| compound | symmetry | system | functional | remark | result |
|---|---|---|---|---|---|
| Im-3m Fe(110) on P63/mmc MoSe2(0001) | - | - | ML-r2SCAN+rVV10 with HSE06 band edges | this method failed a lab check | φ$_{Bn}$ 0.61 eV |
| P6/mmm MgB2(10-11) on P4/nmm CaHCl(001) | - | - | ML-r2SCAN+rVV10 with HSE06 band edges | this method failed a lab check | φ$_{Bn}$ 1.13 eV |
| CsAcO2 | P63/mmc | neutral O vacancy, O-rich | ML-r2SCAN | - | formation enthalpy 6.42 eV |
| copper(110) covered by magnesium germanide (110), lattice match 4 | - | - | ML-r2SCAN+rVV10 | this method failed a lab check | ideal work of separation 2.25 J m⁻² |
| La$_2$Pd$_6$Sb (lanthanum palladium antimonide) | C2/m, no. 12 | - | ML-r2SCAN | - | plasma frequency 3.24 eV |
| Na5ZnSnBO7 | I-4m2 | temperature: 300 | ML-r2SCAN | - | κ$_L$ (avg., isotopically pure, 300 K, r2SCAN-BTE) 2.81 W/(m·K) |
| intermetallic LaIr$_3$Ag$_2$ | P6/mmm, no. 191 | - | ML-r2SCAN | - | bulk modulus 167 GPa |
| barium hexafluoroantimonate | P$\bar{1}$, no. 2 | (001) surface plane, from the bulk band edges | ML-r2SCAN+rVV10 | - | ionisation energy 11.00 eV |
| LaZn(100) contact to aluminum nitride (10$\bar{1}$0), lattice match 2 | - | - | ML-r2SCAN+rVV10 with HSE06 band edges | this method failed a lab check | φ$_{Bn}$ 2.64 eV |
| Y$_4$PtSi$_4$ (yttrium platinum silicide) | P2$_1$/c, no. 14 | (11$\bar{1}$) surface plane | ML-r2SCAN | - | surface energy σ 1.26 J m⁻² |
| AgZnSbSe$_4$ | I$\bar{4}$, no. 82 | - | ML-TASK | - | predicted band gap 1.30 eV |
| EuGdV$_2$O$_8$ (europium gadolinium vanadium oxide) | I$\bar{4}$m2, no. 119 | - | ML-r2SCAN | - | ε(0) 13.4 |
| Ti4Nb2In2C | I4/mmm | (110) surface | ML-RPBE | - | RPBE adsorption energy of CO -2.77 eV |
| Co$_2$MnSi(110) contact to Fe$_3$Al$_2$Si$_3$(001) | - | - | ML-r2SCAN+rVV10 with HSE06 band edges | this method failed a lab check | φ$_{Bn}$ 0.82 eV |
| P63/mmc Os(0001) on I4/mmm Bi2O2Se(101) | - | - | ML-r2SCAN+rVV10 | this method failed a lab check | ideal work of separation 1.43 J m⁻² |
| AgPS | Pnma, no. 62 | chlorine on the sulfur site (Cl$_{\mathrm{S}}$) | ML-DD-RSH-CAM | further charges may be stable | (+/0) level relative to the valence band maximum 0.43 eV |
| Zn3Cr2O9 | Cc | - | ML-r2SCAN | - | high-frequency dielectric constant ε$_∞$ 3.89 |
| Mn$_7$O$_{12}$ (manganese oxide) | R3c, no. 161 | - | ML-r2SCAN+U | - | bulk modulus 160 GPa |
| I4/mmm TaNi2(001) on Fd-3m La2Hf2O7(110) | - | - | ML-r2SCAN+rVV10 with HSE06 band edges | this method failed a lab check | φ$_{Bn}$ 2.25 eV |
| amorphous Bi64Nb19Ge17 oxide | - | - | ML-r2SCAN+rVV10 | a learned potential made the glass | density ρ 7.18 g/cm^3 |
| CsErP$_4$O$_{12}$ | P2$_1$/c, no. 14 | V$_{\mathrm{Cs}}$ migration, ion charge: 2, path: the easiest | ML-r2SCAN on a learned potential's paths | - | migration energy 1.09 eV |
| InAs0.25P0.75/Al0.625Ga0.375As on Al0.1875Ga0.8125As(001) | - | - | ML-HSE06 with spin–orbit coupling | this method failed a lab check | conduction band offset ΔE$_c$ (positive if lower in InAs$_{0.25}$P$_{0.75}$) 0.62 eV |
| glassy In–Hf–W–O (21 at.% In, 10.7 at.% Hf, 3.9 at.% W and 64.5 at.% O) | - | - | ML-r2SCAN+rVV10 | a learned potential made the glass | density ρ 7.67 g/cm^3 |
| tetraindium triselenide | Pnnm, no. 58 | interstitial beryllium (Be$_{\mathrm{i}}$) | an ML model of the study of a defect (r2SCAN+rVV10, against HSE06's band edges) | further charges may be stable | defect formation energy at mid-gap under the most favorable growth conditions 1.37 eV |
| Zr$_2$Ni/aluminum nitride (0001) Schottky junction | - | - | ML-r2SCAN with HSE06 band edges | this method failed a lab check | φ$_{Bn}$ 2.83 eV |
| ordered CdTe$_{0.25}$Se$_{0.75}$ | R3m, no. 160 | nitrogen on the tellurium site (N$_{\mathrm{Te}}$) | ML-r2SCAN+rVV10 with HSE06 band edges | further charges may be stable | acceptor ionization energy (0/−) 0.07 eV |
| calcium peroxide (001)/orthorhombic calcium stannate (010) heterostructure | - | - | ML-r2SCAN+rVV10 with HSE06 band edges | - | valence band offset ΔE$_v$ (positive if lower in CaSnO$_3$) 0.42 eV |
| K2ZnSiSe4 | Pmn21 | Al on Zn's site, in the growth that favours it most | ML-r2SCAN with HSE06 band edges | further charges may be stable | formation energy for E$_F$ in the middle of the band gap 0.43 eV |
| glassy Si–Mg–O–N (34.5 at.% Si, 7.1 at.% Mg, 23.4 at.% O and 35.1 at.% N) | - | - | ML-r2SCAN+rVV10 | a learned potential made the glass | Young's modulus of elasticity 176 GPa |
| yttrium dodecaboride/gallium nitride (10$\bar{1}$0) Schottky junction | - | - | ML-r2SCAN | - | interface energy per unit area 1.89 J m⁻² |
| NaLi$_2$AlO$_3$ (sodium lithium aluminum oxide) | Ama2, no. 40 | - | ML-GW (G0W0 from r2SCAN) | - | predicted band gap 7.38 eV |
| intermetallic Ca$_{12}$Sn$_2$IrRh$_9$ | Fm$\bar{3}$m, no. 225 | - | ML-r2SCAN | - | enthalpy of formation -0.41 eV atom⁻¹ |